Approximate values from a learned model for materials that may not exist (not simulated directly):

Compound	Space group	Case	Functional	Remark	Result
cubic cesium (110) deposited on hexagonal zinc oxide (10-10)	-	-	ML-r2SCAN+rVV10 with HSE06 band edges	this method failed a lab check	electron barrier -0.28 eV
cobalt(II) oxide (CoO)	C2/c, no. 15	(10-1) surface, from the bulk band edges	ML-DFT-HSE06	-	ionization energy 5.22 eV
Hf4PTe2	C2/m, no. 12	-	ML-DFT-r2SCAN	-	shear modulus 53 GPa
Co2Pd3Zn4 intermetallic	P4/nmm, no. 129	-	ML-DFT-r2SCAN	-	mean linear thermal expansion at 300 K 14.8 ppm/K